Neural-network predictions for real and hypothetical materials

In0.3125Al0.5625Ga0.125N/In0.25Al0.5625Ga0.1875N on GaN(0001); ML-HSE06+SOC (remark: this method failed a lab check); VBO (In$_{0.3125}$Al$_{0.5625}$Ga$_{0.125}$N − In$_{0.25}$Al$_{0.5625}$Ga$_{0.1875}$N): 0.13 eV
VRh3 on InAlAs2(110); ML-r2SCAN with HSE06 band edges (remark: this method failed a lab check); Φ$_{Bn}$: 0.57 eV
(4 0 1)-oriented orthorhombic GaIrRhSc surface (space group Pmmm); ML-r²SCAN; surface energy per unit area: 1.88 J/m2
a-HfO$_2$ with a crystalline RuZrC$_2$ overlayer, with 4.5 O/nm² at the interface; ML-r²SCAN (remark: a learned potential made the glass; this method failed a lab check); Φ$_m$,eff: 3.91 eV
amorphous Ge$_{0.35}$Zn$_{0.26}$Nb$_{0.22}$Hf$_{0.17}$O$_{1.85}$; ML-r2SCAN+rVV10 (remark: a learned potential made the glass); Young's modulus: 83 GPa
a-Al$_2$O$_3$ with a RuTa overlayer, with 7 O/nm² at the interface; ML-r²SCAN (remark: a learned potential made the glass); unrelaxed work of adhesion: 2.23 J/m2
Ta(110)/KCl(110) stack; ML-r2SCAN+rVV10 (remark: this method failed a lab check); interface separation energy: 0.55 J/m2
BaTiO$_3$/YGa$_{0.5}$In$_{0.5}$O$_3$ heterostructure, coherently strained to (001)-oriented SrTiO$_3$; an ML model of a dielectric-dependent hybrid+SOC (remark: this method failed a lab check); VBO (BaTiO$_3$ − YGa$_{0.5}$In$_{0.5}$O$_3$): 0.48 eV
Ca4ZrV3P4O22 (space group P3), at 300 K; ML-r2SCAN+U; κ$_L$ (isotopically pure): 1.56 W/m·K
In(101)/ZrSi(111) stack; ML-r2SCAN+rVV10 (remark: this method failed a lab check); interface separation energy: 1.68 J/m2
SnPtI4 (space group I4/mcm), (001) surface; ML-r²SCAN; ionization potential (IP): 5.78 eV
amorphous Ti$_{0.39}$Zr$_{0.32}$W$_{0.16}$B$_{0.13}$; ML-r²SCAN (remark: a learned potential made the glass; the modulus is about 15% above a fully relaxed glass's); Young's modulus: 100 GPa